# Surrogate-model predictions for possibly hypothetical materials (not first-principles results)

Task: estimate the ML-r²SCAN+rVV10 result for glassy silicon zirconium tantalum oxide (Si₀.₇Zr₀.₂₃Ta₀.₀₇O₂.₀₃₅) (remark: a learned potential made the glass).
Answer: average bond distance 1.77 Å

Q: What does ML-r2SCAN give for La2NiRh2 (space group Cmce)?
A: The B/G is 5.2.

Q: What does ML-r²SCAN with HSE06 band edges give for an Al vacancy in AlLaO₃ (space group Pnma, orthorhombic) (at the allowed chemical potentials that minimize its formation energy) (remark: further charges may be stable)?
A: The formation energy in the 0 charge state with the Fermi level at the valence band maximum is 5.5 eV.

Task: estimate the ML-r2SCAN result for ordered VW₀.₇₅Mo₀.₂₅ (space group Pmmm, orthorhombic).
Answer: universal anisotropy factor AU 1.0

Task: estimate the ML-r2SCAN result for CrTlPO₆ (space group C2, monoclinic).
Answer: spacing between the uppermost valence band and the next one of like spin 0.19 eV

Q: What does ML-r²SCAN+U shifted to the HSE06 gap give for FeKRb₂F₆ (space group I4/m, tetragonal)?
A: The ordinary index no at 589 nm (E ⊥ c) is 1.5.

Q: What does ML-r²SCAN and r²SCAN+rVV10 give for SbTe₂AsS₂ (space group C2/m, monoclinic)?
A: The RI is 4.3.

Q: What does ML-r2SCAN give for Ta₄TiSr₃O₁₅ (space group Pc, monoclinic)?
A: The ρ is 7.0 g/cm3.